A fitted model's guesses for materials that may not exist.

ML-r²SCAN+rVV10 run on P63/mmc V2GaC(0001) on Pmn21 Cu2MgSiSe4(110) (remark: this method failed a lab check) finished: work per unit area to separate the interface into two free surfaces = 2.43 J m-2
ML-RPBE run on cubic Ir7Co (111) surface in Fm-3m finished: RPBE adsorption energy of S = -1.85 eV
ML-HSE06 + SOC run on Hg0.3125Cd0.6875S0.75Se0.1875Te0.0625/In0.5625Al0.4375As on InP(001) (remark: this method failed a lab check) finished: conduction band lineup (In0.5625Al0.4375As measured from Hg0.3125Cd0.6875S0.75Se0.1875Te0.0625) = 0.74 eV
ML-r²SCAN+rVV10 on a learned potential's paths run on orthorhombic ScMnKTe3 in Cmcm, potassium vacancy (V_K) diffusion, ion charge: 3, path: the easiest finished: migration energy = 0.78 eV
ML-r²SCAN+rVV10 run on β-Mg2Si(110)/TiO2(112) [I4_1/amd] interface (remark: this method failed a lab check) finished: work per unit area to separate the interface into two free surfaces = 1.21 J m-2
ML-r²SCAN+U run on monoclinic WRu2Cr2O11 in P2/c finished: hole eff. mass = 2.63 m_e
ML-r²SCAN+rVV10 run on amorphous tantalum-silicon-tellurium (34 at.% Ta, 21 at.% Si and 45 at.% Te) (remark: a learned potential made the glass) finished: E-modulus = 44.5 GPa
ML-r²SCAN+rVV10 run on cubic CaO(100)/cubic K2PdCl6(111) interface (remark: this method failed a lab check) finished: work per unit area to separate the interface into two free surfaces = 0.42 J m-2
ML-hybrid DFT (HSE06) run on monoclinic Bi3Ti2Rb2 in C2/m finished: estimated E_g = 0.45 eV
ML-DFT (LDA) run on orthorhombic Ga4Sc3Y2 in Pnma finished: incompressibility = 80 GPa
ML-hybrid DFT (HSE06) run on Sr4MgTe5 in R3 finished: ε_∞ = 5.74
ML-r²SCAN with HSE06's shift run on a-(Si0.68Zr0.17Ti0.15)O2 (remark: a learned potential made the glass; this method failed a lab check) finished: estimated Tauc bandgap E_g = 4.84 eV
ML-r²SCAN+rVV10 run on triclinic Ag4ZnLa4Sb7 in P-1, (Ag_Sb + Sb_Ag) defect complex, charge: 0 finished: swap energy ΔE_swap for two nearby atoms = 1.52 eV
ML-DFT (r2SCAN) run on YFeGeH4 in Cmc21 finished: shear modulus = 59 GPa
ML-r²SCAN+rVV10 run on monoclinic NpK2Se3 in C2/m, neutral neptunium-site vacancy (V_Np), Np-rich finished: E_f = 7.65 eV
ML-DFT (r2SCAN) run on monoclinic Mn2Rh4AlSi in C2 finished: incompressibility = 203 GPa